Machine-learning estimates, not calculations

HfO2 in Pca2_1, orthorhombic, Na_Hf–C_O complex / ML-predicted HSE06 / binding energy of the complex for C_O⁺⁴ + Na_Hf⁻³ → (C_O-Na_Hf)⁺¹ (positive = bound): 3.62 eV
wurtzite ZnO in P63mc, Na on Zn's site next to Sb on Zn's site / ML-estimated HSE06 / binding energy of the complex for Na_Zn⁻¹ + Sb_Zn⁺² → (Na_Zn-Sb_Zn)⁺¹ (positive = bound): 1.01 eV
monoclinic Ga2O3, S_O–Mn_Ga complex / ML-predicted HSE06 / binding energy of the complex for Fermi level at the host's own trapped hole's level (positive = bound): -0.9 eV
CaF2 in Fm-3m, C on F's site next to Na on Ca's site / estimated HSE06 / binding energy of the complex for neutral defects (positive = bound): 4.48 eV
rhombohedral LaAlO3, Ti_La–Hf_Al complex / surrogate HSE06 / binding energy of the complex for Hf_Al⁺¹ + Ti_La⁰ → (Hf_Al-Ti_La)⁺¹ (positive = bound): 0.31 eV
4H-SiC in P6_3mc, hexagonal, S_Si–Cl_C complex / ML-estimated HSE06 / binding energy of the complex for neutral defects (positive = bound): 2.29 eV
AlAs, Cl_i–C_Al complex / surrogate HSE06 / binding energy of the complex for C_Al⁺¹ + Cl_i⁺¹ → (C_Al-Cl_i)⁺² (positive = bound): 0.42 eV
zinc-blende SiGe in F-43m, Sb on Si's site next to interstitial F, an ordered alloy / estimated HSE06 / binding energy of the complex for Fermi level at the valence band maximum (positive = bound): -0.32 eV